A fitted model's guesses for materials that may not exist:

With ML-r2SCAN with HSE06 band edges, we obtain for a Gd_Zn center in Zn2Ge3O8 (P-3, No. 147) (at the defect's most favorable μ limit) (remark: further charges may be stable) a defect formation energy E^f for a mid-gap Fermi level of 0.09 eV.
With ML-r2SCAN+rVV10, we obtain for amorphous Zn0.52In0.3Si0.18O1.33 (remark: a learned potential made the glass) a dens. of 5.40 g/cm3.
Calculations on the interface between Y(0001) and Ti-ended Ti2AlN(0001) (211 MAX structure) with ML-r2SCAN+rVV10 (remark: this method failed a lab check) yield a work of separation W_sep of 3.23 J/m^2.
Calculations on Ga and Si on each other's sites in ScGa2Si2 (P63/mmc) (charge: 0) with ML-r²SCAN yield a defect formation energy E_form of a closely spaced antisite pair of 0.21 eV.
With ML-r2SCAN with HSE06 band edges, we obtain for a S_As center in AuGeAs (C2, No. 5) (remark: further charges may be stable) a transition level ε(+1/0) measured from the VBM of 0.44 eV.
With ML-r²SCAN, we obtain for Al2Pt2Sr(103) surface (I4/mmm, No. 139) a work function Φ of 3.57 eV.
Calculations on Rh and B on each other's sites in Mo4RhB4 (Amm2) (charge: 0) with ML-r²SCAN yield a defect formation energy E_form of a closely spaced antisite pair of 2.51 eV.
Calculations on In(101) on KBr(110) (rock salt structure) with ML-r2SCAN+rVV10 with HSE06 band edges yield an n-type barrier height of 2.18 eV.
With an ML model of a dielectric-dependent hybrid + spin-orbit coupling, we obtain for the LaAlxIn1−xO3 (x = 0.5)–Ba0.5Pb0.5Sn0.25Ti0.75O3 heterointerface grown on SrSn0.25Ti0.75O3(001) (remark: this method failed a lab check) a valence band offset E_v(first layer) − E_v(second layer) of -0.83 eV.
With ML-r²SCAN, we obtain for amorphous Co0.71Nb0.17Si0.12 (remark: a learned potential made the glass) a formation energy per atom of -0.04 eV atom⁻¹.
With ML-r²SCAN, we obtain for W2TiO6 (Pbcn, No. 60) a B_0 of 230 GPa.
Calculations on PuLa2Na3S6 (P2_12_12_1, No. 19) with ML-HSE06+D3 yield an estimated energy band gap of 2.67 eV.
With ML-r2SCAN+rVV10, we obtain for Zn4IrPd(22-1) surface (P2/c, No. 13) a surface energy per unit area of 1.52 J/m^2.
With ML-r²SCAN, we obtain for the a-HfSiO4–NiW interface (remark: a learned potential made the glass) an unrelaxed W_ad of 1.27 J/m^2.
Calculations on the BaTiO3–SrZrxTi1−xO3 (x = 0.25) heterointerface grown on La0.5Bi0.5In0.5Lu0.5O3(001) with an ML model of a dielectric-dependent hybrid + spin-orbit coupling (remark: this method failed a lab check) yield a conduction band offset E_c(second layer) − E_c(first layer) of 0.21 eV.
With ML-r2SCAN+rVV10, we obtain for a neutral Rh vacancy in Pb10Au3Rh17 (P21/m) (Rh-rich) a defect formation energy of -0.15 eV.